Crystal & Theory & Remark & ΔE$_{form}$ [eV atom⁻¹] \\
\hline
melt-quenched amorphous 96SiO$_{2}$-4CaO (mol%) & ML-r2SCAN+rVV10 & a learned potential made the glass & -2.99 \\
amorphous Si62Ni28Zn10 oxide & ML-r2SCAN+rVV10 & a learned potential made the glass & -2.61 \\
amorphous Si59Ca41 oxynitride with 23% N & ML-r2SCAN+rVV10 & a learned potential made the glass & -2.73 \\
a-Fe$_{61}$B$_{16}$Ni$_{11}$Y$_{12}$ & ML-r2SCAN & a learned potential made the glass & 0.01 \\
amorphous Si73B19Zn8 oxynitride with 72% N & ML-r2SCAN+rVV10 & a learned potential made the glass & -1.43 \\
melt-quenched amorphous Sc$_{0.47}$Hf$_{0.44}$Si$_{0.09}$O$_{0.706}$N$_{0.706}$ & ML-r2SCAN+rVV10 & a learned potential made the glass & -2.67 \\
melt-quenched amorphous Si$_{0.73}$B$_{0.2}$Al$_{0.07}$O$_{0.875}$N$_{0.66}$ & ML-r2SCAN+rVV10 & a learned potential made the glass & -2.00 \\
amorphous B60Fe13Si13Ti14 & ML-r2SCAN & a learned potential made the glass & -0.17 \\
melt-quenched amorphous Nb$_{39}$H$_{56}$N$_{5}$ (1.725 g/cc) & ML-r2SCAN+rVV10 & a learned potential made the glass & -0.25 \\
melt-quenched amorphous 87SiO$_{2}$-7.3La$_{2}$O$_{3}$-5.6P$_{2}$O$_{5}$ (mol%) & ML-r2SCAN+rVV10 & a learned potential made the glass & -3.01 \\
a-Fe$_{76}$B$_{14}$P$_{10}$ & ML-r2SCAN & a learned potential made the glass & -0.05 \\
melt-quenched amorphous 73TiO$_{2}$-27SiO$_{2}$ (mol%) & ML-r2SCAN+rVV10 & a learned potential made the glass & -3.18 \\
melt-quenched amorphous Si$_{60}$N$_{19}$H$_{21}$ (2.427 g/cc) & ML-r2SCAN+rVV10 & a learned potential made the glass & -0.17 \\
a-Fe$_{24}$Ni$_{38}$Zr$_{29}$Al$_{9}$ & ML-r2SCAN & a learned potential made the glass & -0.21 \\
melt-quenched amorphous As$_{66}$Se$_{34}$ & ML-r2SCAN+rVV10 & a learned potential made the glass & 0.04 \\
melt-quenched amorphous C$_{63}$H$_{37}$ (2.582 g/cc) & ML-r2SCAN+rVV10 & a learned potential made the glass & 0.31 \\
melt-quenched amorphous 32.5Ta$_{2}$O$_{5}$-30.5WO$_{3}$-29.1MgO-7.9TiO$_{2}$ (mol%) & ML-r2SCAN+rVV10 & a learned potential made the glass & -2.83 \\
amorphous Al10Te60S30 & ML-r2SCAN+rVV10 & a learned potential made the glass & -0.15 \\
amorphous La47Si35Al18 oxide & ML-r2SCAN+rVV10 & a learned potential made the glass & -3.45 \\
melt-quenched amorphous 43.2GeO$_{2}$-24.9SiO$_{2}$-23.8SnO$_{2}$-8.1Al$_{2}$O$_{3}$ (mol%) & ML-r2SCAN+rVV10 & a learned potential made the glass & -2.15 \\
melt-quenched amorphous Ge$_{32}$Sb$_{10}$Se$_{58}$ & ML-r2SCAN+rVV10 & a learned potential made the glass & -0.17 \\
melt-quenched amorphous Zr$_{0.53}$Y$_{0.47}$O$_{0.74}$N$_{0.683}$ & ML-r2SCAN+rVV10 & a learned potential made the glass & -2.73 \\
melt-quenched amorphous 94.7ZnO-5.3Ga$_{2}$O$_{3}$ (mol%) & ML-r2SCAN+rVV10 & a learned potential made the glass & -1.58 \\
amorphous Ti83Hf9Ta8 oxide & ML-r2SCAN+rVV10 & a learned potential made the glass & -3.32 \\